Estimates only: a machine-learned model predicted what each named method would give, and no value below is a calculation or measurement. Some random noise has been added.

The entry for Cu at a site normally held by Sn as a nearest neighbour of Ru on the Sn sublattice in SnO2 (P42/mnm) records the ML-predicted HSE06 binding energy (cost of moving the two defects far apart, all species neutral) as 0.83 eV.
According to ML-predicted HSE06, the pair binding energy (energy of the isolated neutral defects minus that of the neutral pair) for a complex of one Ru atom in an interstitial position and a single vanadium atom replacing Al at nearest-neighbour separation in Al2O3 (C2/m) equals about 2.6 eV.
For RuAl(110) deposited over N at 4.1 atoms per nm² on W-ended WC(0001) (tungsten carbide structure) (remark: this method has passed no lab check, and failed one on pairs that react), ML-predicted r2SCAN+rVV10 gives the impurity-modified work of separation as about 3.9 J/m2.
In this work, the pair binding energy for a complex of the Mo interstitial and Au at an interstitial site at nearest-neighbour separation in Si (remark: all defects neutral) at the ML-predicted HSE06 level is 0.8 eV.
For one Au atom in an interstitial position at the boundary between SiGe(001) and a film of amorphous Hf0.7Al0.3O1.59N0.18 (remark: an idealized interface; a learned potential made the glass), ML-predicted r2SCAN gives the segregation energy per dopant atom as about -0.8 eV.
Estimated best-site segregation energy (interface minus semiconductor interior) for the TiGe2/SiGe(001) heterointerface hosting Te on the Si sublattice (remark: an idealized interface) (ML-predicted r2SCAN): -1.14 eV.
For the Pd_i defect at the boundary between SiGe(001) and a film of amorphous Ti0.8B0.2O1.63N0.18 (remark: an idealized interface; a learned potential made the glass), ML-predicted r2SCAN gives the segregation energy (final minus initial energy as the dopant leaves the semiconductor interior for the best interface site) as -0.7 eV.
As for a single Se atom replacing Si next to a single As atom replacing Si in SiGe, ordered as zinc blende (the real alloy is random), the binding energy (neutral pair relative to its separate neutral parts, positive if bound) with ML-predicted HSE06 comes out at about 0.5 eV.
Turning to the Pd interstitial at the boundary between Si(001) and a film of Hf5Ga3 (remark: an idealized interface), the ML-predicted r2SCAN solute segregation energy (energy with the dopant at its preferred interface site less that with it in the semiconductor) amounts to -3.1 eV.
At the ML-predicted HSE06 level, the total complex binding energy (summed formation energies of the neutral constituents minus that of the neutral cluster) for a complex of one vacancy and one P and three Mg on adjoining lattice sites in Ge (Fd-3m) is about 4.4 eV.
ML-predicted r2SCAN separation energy per unit area (after relaxation, impurity kept on the side that minimizes the energy) for a film of Au(001) on Al-ended 211 MAX-type Nb2AlC(0001) with 1.3e15 H atoms per square centimetre at the interface (remark: not checked against measurements): 0.7 J/m².
According to ML-predicted HSE06, the incremental binding energy (separate cluster and interstitial minus the combined complex, all neutral) for an interstitial Al atom trapped by a vacancy decorated with one Mg on adjacent substitutional sites in silicon equals 3.5 eV.
The table lists the ML-predicted r2SCAN segregation energy (energy change on moving the dopant from inside the semiconductor to its most stable interface site) for a single As atom replacing Si at the interface of Ru2Si on SiGe(110) (remark: an idealized interface) as about -1.27 eV.
The short answer is that the ML-predicted HSE06 binding energy (cost of moving the two defects far apart, all species neutral) for the first-neighbour pair formed by Pd at an interstitial site and a single Au atom replacing Al in AlAs is 1.7 eV.
